1. BaFMgP [P4/nmm, No. 129], Fe substitutional on Mg, under the most favorable growth conditions for the defect: ML-r2SCAN with HSE06 band edges (remark: further charges may be stable) formation energy ΔE_f with the Fermi level at the center of the bandgap 0.7 eV
2. Ca4O19Ta6 [I23, No. 197], Eu substitutional on Ca: an ML model of the study of a defect (r2SCAN, against HSE06's band edges) (remark: further charges may be stable) defect formation energy for a midgap Fermi level, minimized over the allowed atomic chemical potentials -0.9 eV
3. AlBe3Ga6Ge3N13 [P6_3, No. 173], S substitutional on N: an ML model of the study of a defect (r2SCAN, against HSE06's band edges) (remark: further charges may be stable) defect formation energy for a midgap Fermi level, minimized over the allowed atomic chemical potentials 1.9 eV
4. SBT [Cmc2_1, No. 36], Si interstitial, under the most favorable growth conditions for the defect: ML-r2SCAN with HSE06 band edges (remark: further charges may be stable) formation energy ΔE_f with the Fermi level at the center of the bandgap 0.8 eV
5. Cl2Cs3F27H3I3 [P-1, No. 2], native F interstitial, under the most favorable growth conditions for the defect: ML-r2SCAN with HSE06 band edges (remark: further charges may be stable) formation energy ΔE_f with the Fermi level at the center of the bandgap 0.4 eV
6. CaLaAgS3 [Cmcm], Ag on Ca's site, in the growth that favours it most: ML-r2SCAN+rVV10 with HSE06 band edges (remark: further charges may be stable) formation energy ΔE_f with the Fermi level at the center of the bandgap 0.3 eV
7. Ta2FePtSn2 [I-42d], B on Sn's site, in the growth that favours it most: ML-r2SCAN with HSE06 band edges (remark: further charges may be stable) formation energy ΔE_f with the Fermi level at the center of the bandgap 4.0 eV
8. CaO3Sr2 [P-3m1, No. 164], Y substitutional on Ca, under the most favorable growth conditions for the defect: ML-r2SCAN with HSE06 band edges (remark: further charges may be stable) formation energy ΔE_f with the Fermi level at the center of the bandgap -1.8 eV
9. Ca2SbSe4 [Pnma, No. 62], F substitutional on Se, under the most favorable growth conditions for the defect: ML-r2SCAN+rVV10 with HSE06 band edges (remark: further charges may be stable) formation energy ΔE_f with the Fermi level at the center of the bandgap 1.0 eV
10. AlHf2Pd2Sb [I-42d, No. 122], Sn substitutional on Sb, under the most favorable growth conditions for the defect: ML-r2SCAN with HSE06 band edges (remark: further charges may be stable) formation energy ΔE_f with the Fermi level at the center of the bandgap 0.4 eV
11. AsSb3Te6 [R-3m, No. 166], F substitutional on Te, under the most favorable growth conditions for the defect: ML-r2SCAN+rVV10 with HSE06 band edges (remark: further charges may be stable) formation energy ΔE_f with the Fermi level at the center of the bandgap 1.1 eV
12. AsAuGe [C2, No. 5], N substitutional on As, under the most favorable growth conditions for the defect: ML-r2SCAN with HSE06 band edges (remark: further charges may be stable) formation energy ΔE_f with the Fermi level at the center of the bandgap 2.8 eV